Calculated results with some random noise added

| Formula | System | Method | Binding energy of the complex (energy released on pairing) for neutral defects [eV] |
|---|---|---|---|
| monoclinic zirconia | (Y_Zr–Hᵢ) defect complex | approximate HSE06 hybrid DFT | 4.74 |